Estimated by a model fitted to DFT

body-centered cubic K(111) grown on tetragonal Bi2O2Se(101) by ML-predicted r2SCAN+rVV10 (remark: this method failed a lab check: work of separation) => interface separation energy 0.84 J m-2
tetragonal MoSi2(101) grown on tetragonal ZnCN2(110) by ML-predicted r2SCAN+rVV10 (remark: this method failed a lab check: work of separation) => interface separation energy 0.76 J m-2
hexagonal Pt2Ge(11-21) grown on tetragonal TiGa3(101) by ML-predicted r2SCAN+rVV10 => interface separation energy 3.09 J m-2
Hf(0001)/HfSiO4(100) stack by ML-predicted r2SCAN+rVV10 (remark: this method failed a lab check: a work of adhesion's change between two substrates) => work of interfacial separation per unit area 1.72 J m-2
P63/mmc Ti(0001) on Pnma PbCl2(100) by ML-predicted r2SCAN+rVV10 (remark: this method failed a lab check: work of separation) => interface separation energy 2.21 J m-2
trigonal SrMg2Bi2(0001) grown on GaSe(0001) (P6_3/mmc) by ML-predicted r2SCAN+rVV10 => interface separation energy 0.25 J m-2
Immm V3B4(001) on P-3m1 BaMg2As2(0001) by ML-predicted r2SCAN+rVV10 (remark: this method failed a lab check: work of separation) => interface separation energy 1.79 J m-2
R-3m Bi2Te3(0001) on P21/m PbTi3O7(001) by ML-predicted r2SCAN+rVV10 => interface separation energy 0.29 J m-2
Fd-3m PrMg2(100) on P63/mmc Ho(0001) by ML-predicted r2SCAN+rVV10 => interface separation energy 2.25 J m-2
F-43m HoAuSn(110) on F-43m BP(110) by ML-predicted r2SCAN+rVV10 => interface separation energy 2.02 J m-2
hexagonal ZrNi3(10-10) grown on body-centered cubic Mo(100) by ML-predicted r2SCAN+rVV10 => interface separation energy 4.66 J m-2
Pu2C3-type Y2C3(110) grown on hexagonal Tc(10-10) by ML-predicted r2SCAN+rVV10 => interface separation energy 3.08 J m-2
P63/mmc WSe2(0001) on P63/mmc K3As(10-11) by ML-predicted r2SCAN+rVV10 => interface separation energy 0.4 J m-2
rhombohedral Pt3Te4(0001) grown on D0a Cu3Al(021) by ML-predicted r2SCAN+rVV10 => interface separation energy 1.17 J m-2
Cr(110)/Mo-ended Mo3Si(110) stack by ML-predicted r2SCAN+rVV10 (remark: this method has passed no lab check, and failed one on pairs that react) => work of interfacial separation per unit area 4.49 J m-2
Fd-3m YRh2(111) on F-43m BeSe(110) by ML-predicted r2SCAN+rVV10 (remark: this method failed a lab check: work of separation) => interface separation energy 1.53 J m-2